Estimated by a model fitted to DFT

{"compound": "Ru2Si(100) (Pnma)/PtSi(100) (Pnma) interface", "method": "ML-predicted r2SCAN+rVV10", "work of separation [J m⁻²]": 4.4}
{"compound": "BaMg2Sb2(10-11) (P-3m1)/ZnSb2O6(100) (P4_2/mnm) interface", "method": "ML-predicted r2SCAN+rVV10", "work of separation [J m⁻²]": 1.1}
{"compound": "Hf5Si3(10-11) (P6_3/mcm)/SrMg2N2(0001) (P-3m1) interface", "method": "ML-predicted r2SCAN+rVV10", "remark": "this method failed a lab check: work of separation", "work of separation [J m⁻²]": 2.1}
{"compound": "PtTe2(0001) (P-3m1)/LaPb3(111) (Pm-3m) interface", "method": "ML-predicted r2SCAN+rVV10", "work of separation [J m⁻²]": 0.8}
{"compound": "Sb(01-15) (R-3m)/CaPtO3(010) (Cmcm) interface", "method": "ML-predicted r2SCAN+rVV10", "remark": "this method failed a lab check: work of separation", "work of separation [J m⁻²]": 2.2}
{"compound": "B-ended ReB2(0001) covered by Ta(110)", "method": "ML-predicted r2SCAN+rVV10", "remark": "this method has passed no lab check, and failed one on pairs that react", "work of separation [J m⁻²]": 5.3}
{"compound": "MoB(001) (I4_1/amd)/ScVO4(110) (I4_1/amd) interface", "method": "ML-predicted r2SCAN+rVV10", "remark": "this method failed a lab check: work of separation", "work of separation [J m⁻²]": 1.3}
{"compound": "HfTe5(010) (Cmcm)/ScSe(100) (Fm-3m) interface", "method": "ML-predicted r2SCAN+rVV10", "work of separation [J m⁻²]": 0.6}
{"compound": "I4/mcm CuAl2(110) on P-4m2 AlInAs2(001) [zincblende (100)]", "method": "ML-predicted r2SCAN+rVV10", "remark": "this method failed a lab check: work of separation", "work of separation [J m⁻²]": 1.2}
{"compound": "R-3 Mo3Te4(01-12) on R-3m B(11-20)", "method": "ML-predicted r2SCAN+rVV10", "remark": "this method failed a lab check: work of separation", "work of separation [J m⁻²]": 1.4}
{"compound": "ScNbO4(110) (P2/c)/C(100) (Fd-3m) interface", "method": "ML-predicted r2SCAN+rVV10", "work of separation [J m⁻²]": 1.1}
{"compound": "I-42d ZnGeAs2(110) on Ibam Ba2ZnAs2(010)", "method": "ML-predicted r2SCAN+rVV10", "work of separation [J m⁻²]": 0.7}